ML-r²SCAN+rVV10 with HSE06 band edges predicts that Sb(0001) deposited on orthorhombic perovskite-type LaInO3(100) has an electron barrier height of 1.46 eV. ML-r²SCAN+rVV10 with HSE06 band edges predicts that CuZn(110) deposited on thortveitite-type Sc2Si2O7(111) has an electron barrier height of 2.20 eV. ML-r²SCAN+rVV10 with HSE06 band edges predicts that Ir(001) deposited on C(001) (diamond type) has an electron barrier height of 4.47 eV. ML-r²SCAN+rVV10 with HSE06 band edges predicts that Co(0001) deposited on rock salt-type CaO(001) has an electron barrier height of 2.63 eV. ML-r²SCAN+rVV10 with HSE06 band edges gives Pd(001) deposited on TiO2-terminated cubic perovskite-type SrTiO3(001) an electron barrier height of 0.77 eV. ML-r²SCAN+rVV10 with HSE06 band edges predicts that Y(0001) deposited on orthorhombic perovskite-type SrHfO3(001) has an electron barrier height of 0.88 eV. ML-r²SCAN+rVV10 with HSE06 band edges gives Os(0001) deposited on TiO2(101) (rutile type) an electron barrier height of 0.82 eV. ML-r²SCAN+rVV10 with HSE06 band edges gives Nb(110) deposited on scheelite-type LiYF4(101) an electron barrier height of 3.39 eV.